# Values estimated by a neural network for possibly hypothetical materials

| Compound | Space group | Method | L* value |
|---|---|---|---|
| BiHf12In3 | Pmmm | ML-DFT-r2SCAN | 79.6 |